# Neural-network predictions for possibly hypothetical materials (not calculations)

Task: estimate the ML-r2SCAN+rVV10 result for Sr3GeS5 [P2/m, #10].
Answer: shear modulus G 24.5 GPa